Within ML-DFT (r2SCAN), a neutral Ru vacancy defect in TcRuB₄ (Pmmn) (ruthenium-rich environment) is found to have a formation energy E_f of 3.65 eV. A neutral Ti vacancy defect in K₂TiOSe₂ (C2/m) (titanium-rich environment) was studied in ML-DFT (r2SCAN), where its formation energy E_f equals 8.08 eV. A neutral Cu vacancy defect in CaYCuTe₂S (Cmcm) (copper-rich environment) was studied in ML-r²SCAN+rVV10, where its formation energy E_f equals 0.32 eV. Within ML-DFT (r2SCAN), a neutral O vacancy defect in Ta₂Bi₈Ru₆O₂₇ (C2/m) (oxygen-rich environment) is found to have a formation energy E_f of 3.10 eV. Within ML-DFT (r2SCAN), a neutral Zn vacancy defect in ZnTm₂S₄ (Fd-3m) (zinc-rich environment) is found to have a formation energy E_f of 4.32 eV. Within ML-DFT (r2SCAN), a neutral Re vacancy in Re2BC (P-3m1) (Re-rich) is found to have a formation energy E_f of 4.06 eV. A neutral O vacancy in Lu2SiO5 (Pnma) (O-rich) was studied in ML-DFT (r2SCAN), where its formation energy E_f equals 6.08 eV. Within ML-DFT (r2SCAN), a neutral Tb vacancy defect in Tb₂In₂Zn₁₅ (R-3m) (terbium-rich environment) is found to have a formation energy E_f of 3.23 eV.